Estimates for ideal, clean interfaces

Compound & Theory & Remark & Result \\
\hline
R-3m NaInS2(10-14) on Pnma Sb2S3(100) & ML-r²SCAN+rVV10 & - & work of separation per unit area 0.31 J m⁻² \\
I4/m CsAgO(101) on R$\bar{3}$ CaPtF$_{6}$(01$\bar{1}$2) & ML-r²SCAN+rVV10 & - & work of separation per unit area 0.67 J m⁻² \\
P6/mmm YSi2(11-20) on R-3c Al2O3(11-23) & ML-r²SCAN+rVV10 & this method failed a lab check: work of separation & work of separation per unit area 1.31 J m⁻² \\
Cmcm ZrGe$_{2}$(010) on Pnma Sr$_{2}$Ge(001) & ML-r²SCAN+rVV10 & this method failed a lab check: work of separation & work of separation per unit area 1.63 J m⁻² \\
Pmmn Cu$_{3}$Al(100) on Pnma SrCO$_{3}$(001) & ML-r²SCAN+rVV10 & this method failed a lab check: work of separation & work of separation per unit area 0.51 J m⁻² \\
F$\bar{4}$3m BeTe(110) on Cmc2$_{1}$ SrBi$_{2}$Ta$_{2}$O$_{9}$(100) & ML-r²SCAN+rVV10 & - & work of separation per unit area 1.01 J m⁻² \\
Mo(110) deposited on TiAl-terminated Ti$_{3}$AlN(111) & ML-r²SCAN+rVV10 & this method has passed no lab check, and failed one on pairs that react & interface separation energy 5.15 J m⁻² \\
P21/m ZrTe3(001) on I41/amd MoB(001) & ML-r²SCAN+rVV10 & - & work of separation per unit area 1.03 J m⁻² \\
La(001) on TiO2(101) (anatase structure) & ML-r²SCAN+rVV10 & this method failed a lab check: a work of adhesion's change between two substrates & interface separation energy 2.08 J m⁻² \\
P6$_{3}$/mmc Ti$_{3}$SiC$_{2}$(0001) on P4/mmm FePt(001) & ML-r²SCAN+rVV10 & - & work of separation per unit area 5.83 J m⁻² \\
Im$\bar{3}$m W(110) on Ccce AuSn$_{4}$(010) & ML-r²SCAN+rVV10 & - & work of separation per unit area 2.76 J m⁻² \\
Pm-3m TbHg(100) on I4/mmm WSi2(101) & ML-r²SCAN+rVV10 & - & work of separation per unit area 3.39 J m⁻² \\
Fm$\bar{3}$m HoTe(100) on I$\bar{4}$2d CdSiAs$_{2}$(101) & ML-r²SCAN+rVV10 & this method failed a lab check: work of separation & work of separation per unit area 0.74 J m⁻² \\
R$\bar{3}$m PtCoO$_{2}$(0001) on P4$_{2}$/mnm ZnF$_{2}$(110) & ML-r²SCAN+rVV10 & this method failed a lab check: work of separation & work of separation per unit area 1.79 J m⁻² \\
P6/mmm TaB2(10-11) on Pbcn Rh2S3(001) & ML-r²SCAN+rVV10 & this method failed a lab check: work of separation & work of separation per unit area 1.95 J m⁻² \\
P4$_{1}$2$_{1}$2 Ti$_{5}$Si$_{4}$(001) on P4$_{2}$/mnm MgSb$_{2}$O$_{6}$(100) & ML-r²SCAN+rVV10 & this method failed a lab check: work of separation & work of separation per unit area 3.82 J m⁻² \\
Ni(001) deposited on Si$_{2}$N$_{2}$O(110) & ML-r²SCAN+rVV10 & this method failed its lab check & interface separation energy 2.32 J m⁻² \\
P6$_{3}$/mmc Hf$_{2}$S(0001) on I4/mcm TlSe(211) & ML-r²SCAN+rVV10 & this method failed a lab check: work of separation & work of separation per unit area 3.76 J m⁻² \\
P$\bar{6}$m2 TaN(11$\bar{2}$0) on Pnma TiSi(110) & ML-r²SCAN+rVV10 & - & work of separation per unit area 3.25 J m⁻² \\
Cmcm YSi(001) on Pm$\bar{3}$m CoAl(100) & ML-r²SCAN+rVV10 & - & work of separation per unit area 4.16 J m⁻² \\
P4/nmm InBi(001) on Pnma BaCl$_{2}$(100) & ML-r²SCAN+rVV10 & this method failed a lab check: work of separation & work of separation per unit area 0.31 J m⁻² \\
P4/nmm HfSiS(001) on P$\bar{1}$ HfZrO$_{4}$(001) [baddeleyite (001)] & ML-r²SCAN+rVV10 & this method failed a lab check: work of separation & work of separation per unit area 2.06 J m⁻² \\
P$\bar{6}$m2 MoC(10$\bar{1}$0) on Fm$\bar{3}$m SrF$_{2}$(111) & ML-r²SCAN+rVV10 & this method failed a lab check: work of separation & work of separation per unit area 0.38 J m⁻² \\
Pm$\bar{3}$m FeCo(110) on Cmc2$_{1}$ Ca$_{3}$Ti$_{2}$O$_{7}$(100) & ML-r²SCAN+rVV10 & this method failed a lab check: work of separation & work of separation per unit area 0.99 J m⁻² \\